Machine-learning estimates, not calculations

At the ML-predicted r2SCAN+rVV10 level, I4/mcm Hf2Si(101) on P2/c YTaO4(010) (remark: this method failed a lab check: work of separation) shows a work of separation per unit area of 1.55 J m-2.